Properties predicted by machine learning for known or invented materials (not first-principles results):

## FePd on amorphous ZrO2 with 4.5 O/nm² between them
ML-DFT-r2SCAN results
remark: a learned potential made the glass
W_sep (unrelaxed): 2.63 J/m^2